Surrogate-model predictions

Crystal & Symmetry & System & Functional & Result \\
\hline
SiC & - & Zn_C–V_C pair in charge state 0, 3C & ML-predicted r2SCAN & energy barrier for diffusion (excluding formation) 5.68 eV \\
θ-Al2O3 & - & vacancy-assisted P on O sites (with V_O), q = 0 & surrogate r2SCAN & migration barrier 3.46 eV \\
ZrO2 & P21/c & Cr interstitial with charge +4, monoclinic & estimated r2SCAN & kinetic barrier to long-range diffusion 2.2 eV \\
germanium & - & Ge-site Mn with an adjacent Ge vacancy in the -1 charge state & estimated r2SCAN & migration barrier 0.99 eV \\
litharge-type SnO & - & Ti atom at an interstitial site in charge state +4 & estimated HSE06 & diffusion barrier 1.06 eV \\
rock-salt TiN & - & Al_N-V_N pair & ML-r2SCAN & rate-limiting migration barrier 3.79 eV \\
ZnSe & F-43m & +2 state of interstitially diffusing Ru, zinc-blende & ML-r2SCAN & migration barrier 1.08 eV \\
HfO2 & - & N_O with a neighbouring V_O carrying total charge -1, polar orthorhombic & estimated HSE06 & diffusion barrier 2.99 eV \\
BAs & F-43m & interstitial H diffusion, zinc-blende, charge -1 & ML-r2SCAN & energy barrier for diffusion (excluding formation) 1.14 eV \\
GaN & - & Cr_int^+1, wurtzite & ML-predicted HSE06 & kinetic barrier to long-range diffusion 1.43 eV \\
Ga2O3 & C2/m & Co_i^0, β-phase & ML-predicted r2SCAN & migration barrier 0.07 eV \\
ZnTe & F-43m & Cr migration by the interstitial mechanism, zinc-blende, charge +2 & ML-predicted r2SCAN & energy barrier for diffusion (excluding formation) 0.75 eV \\
MgO & - & +1 state of Fe atom at an interstitial site, rock-salt & estimated HSE06 & kinetic barrier to long-range diffusion 0.28 eV \\
zinc-blende GaP & - & F_P with a neighbouring V_P, q = -1 & ML-predicted r2SCAN & migration barrier 2.67 eV \\
Y2O3 & - & mobile interstitial P in charge state +1, bixbyite & ML-estimated r2SCAN & energy barrier for diffusion (excluding formation) 1.58 eV \\
rutile SnO2 & - & diffusing K interstitials carrying total charge +1 & estimated HSE06 & long-range migration barrier 0.49 eV \\
Si2N2O & Cmc21 & Sc migration by the interstitial mechanism, orthorhombic, charge +3 & estimated r2SCAN & migration enthalpy 1.05 eV \\
wurtzite ZnO & - & Nb atom at an interstitial site, q = +5 & ML-HSE06 & migration enthalpy 1.67 eV \\
TiO2 & P42/mnm & mobile interstitial Co [+2], rutile & ML-HSE06 & migration enthalpy 0.89 eV \\
SiGe & F-43m & Ta on interstitial sites, q = +3, ordered zinc-blende & ML-estimated r2SCAN & migration energy 1.83 eV \\
La2O3 & P-3m1 & substitutional Te on the O sublattice diffusing with a O vacancy in charge state 0, hexagonal & ML-estimated HSE06 & rate-limiting migration barrier 2.96 eV \\
zinc-blende ZnS & - & Li_Zn–V_Zn complex, q = -3 & ML-predicted r2SCAN & energy barrier for diffusion (excluding formation) 1.14 eV \\